| formula | space group | theory | solar absorptivity of the opaque material [%] |
|---|---|---|---|
| rhombohedral Ge16 P3 | R-3m | ML-r2SCAN+rVV10 | 57.6 |
| Ca6Ag5Zn | Cmmm | ML-r²SCAN | 28.1 |
| monoclinic B16 Ca4 Cu3 Fe1 | Pm | ML-r²SCAN | 54.5 |
| hexagonal B6 Nb2 Ta1 | P6/mmm | ML-r²SCAN | 25.0 |
| rhombohedral Ag6 Ca2 Co1 | R32 | ML-r²SCAN | 30.0 |
| orthorhombic Ba6 In2 Sn1 | Immm | ML-r²SCAN | 52.3 |
| Sc13Sn2 | P-1 | ML-r²SCAN | 45.4 |
| Ca2RhPt | Pmm2 | ML-r²SCAN | 46.7 |
| hexagonal As1 Ni5 | P6/mmm | ML-r²SCAN | 35.1 |
| rhombohedral Al10 Pt3 Sb2 Ta5 | R3m | ML-r²SCAN | 49.4 |
| monoclinic Bi8 Cu1 Ni3 Pt8 | P2_1/m | ML-r2SCAN+rVV10 | 35.1 |
| orthorhombic Ca2 Ge3 Rh1 | Pmma | ML-r²SCAN | 50.5 |
| monoclinic Bi8 Ga3 | C2/m | ML-r²SCAN | 23.3 |
| monoclinic Ba1 Ge2 Ni3 | C2/m | ML-r²SCAN | 44.2 |
| cubic Ag2 Co1 Cu7 Hf14 | Fm-3m | ML-r²SCAN | 41.1 |
| orthorhombic B3 Mo1 Nb1 | Cmcm | ML-r²SCAN | 32.6 |
| tetragonal Mg4 Ru1 Zn1 | I422 | ML-r²SCAN | 40.4 |
| rhombohedral Hf1 Mg4 N8 Ta3 | R-3m | ML-r²SCAN | 52.8 |
| tetragonal Ga1 Pt4 Ta3 | I4/mmm | ML-r²SCAN | 39.3 |
| orthorhombic Ba1 N1 O2 Os1 | Pmma | ML-r²SCAN | 59.2 |
| orthorhombic Ba4 In3 Nb1 | Pmm2 | ML-r²SCAN | 50.2 |
| trigonal O1 P2 Sc3 | P-3m1 | ML-r²SCAN | 60.6 |
| orthorhombic Au1 Ba2 Ge3 Pt4 | Amm2 | ML-r²SCAN | 44.4 |
| CaCu2Al2 | P4/nmm | ML-r²SCAN | 24.7 |
| monoclinic Au2 Bi1 La8 | C2/m | ML-r²SCAN | 35.9 |
| cubic Ag1 Zn2 | Fd-3m | ML-r²SCAN | 31.4 |
| orthorhombic Ag11 Ge6 Sr6 Y3 | Pmmm | ML-r²SCAN | 48.4 |
| Li2Fe3Ge | P63/mmc | ML-r²SCAN | 42.6 |
| monoclinic As1 Bi1 Ca1 | P2_1/m | ML-r2SCAN+rVV10 | 42.7 |
| rhombohedral Cu4 Sc8 Se1 Si3 | R-3m | ML-r²SCAN | 50.5 |
| orthorhombic Pd2 Sr1 Zn5 | Immm | ML-r²SCAN | 22.1 |
| orthorhombic Ba1 Ga1 Pd1 Zn2 | Imm2 | ML-r²SCAN | 32.6 |